ML estimates (not simulated directly).

formula, space group, case, theory, remark, acceptor ionization energy (0/-) [eV]
Ca6Sb2AsP, P21/c, O on Sb's site, ML-r2SCAN+rVV10 with HSE06 band edges, further charges may be stable, 1.61
MgZn2Se3, Cc, Li on Zn's site, ML-r2SCAN+rVV10 with HSE06 band edges, further charges may be stable, 0.37